These calculated values have been blurred a little, so none is exact

compound & case & method & binding energy in the neutral charge state [eV] \\
\hline
β-SiC & B in place of one C atom paired with a P_Si substitution & approximate HSE06 & 2.34 \\